Rough figures, taken from calculations and perturbed at random

Crystal; Symmetry; System; Functional; Remark; Result
HfZrO4; Pc; Mg on Hf's site next to W on Hf's site, an ordered alloy; approximate HSE06; "some electrons of Mg_Hf–W_Hf(-5) may be the host's own; Mg_Hf–W_Hf(-5) may not be converged; some electrons of W_Hf(-3) may be the host's own"; stabilization energy of the pair in Mg_Hf(-2) + W_Hf(-3) → Mg_Hf–W_Hf(-5) -0.76 eV
A-La2O3; -; Zr_La-O_i complex; approximate HSE06; -; binding energy (positive if they attract) (Zr_La(+1) + O_i(+1) → Zr_La–O_i(+2)) 0.8 eV
2H-MoS2; P63/mmc; single Ti atom replacing Mo immediately neighbouring one Cl atom in place of a host S atom; approximate HSE06; -; binding energy of the complex formed via Cl_S(+1) + Ti_Mo(-1) → Cl_S–Ti_Mo(0) 1.01 eV
hexagonal BN; -; nearest-neighbour configuration of C occupying one B site and substitutional N on the B site; approximate HSE06; -; binding energy with pair and constituents neutral -0.16 eV
zinc-blende GaAs; F-43m; complex of a single Si atom replacing As and a single Zn atom replacing Ga at nearest-neighbour separation; approximate HSE06; -; stabilization energy of the pair in Si_As(-1) + Zn_Ga(-1) → Si_As–Zn_Ga(-2) -0.39 eV
rhombohedral LaAlO3; R-3c; nearest-neighbour pair of substitutional Mg on the Al site and one H atom in an interstitial position; approximate HSE06; -; binding energy when E_F lies at mid-gap -0.06 eV
alpha-quartz SiO2; -; S at a site normally held by O and the F-on-O substitution on neighbouring sites; approximate HSE06; F_O–S_O(+1) has rearranged away from the named sites; binding energy for F_O(+1) + S_O(0) → F_O–S_O(+1) 0.38 eV
Si-I; -; carbon on the silicon site next to a carbon interstitial; approximate HSE06; -; fixed-charge binding energy for C_Si(0) + C_i(0) → C_Si–C_i(0) 1.88 eV